Learned estimates of DFT results for real and hypothetical materials.

[ML-r²SCAN] tetragonal Co6In7Si6Ge4Te3 (space group I4/m, No. 87), (110)-oriented surface: surface energy = 0.64 J/m²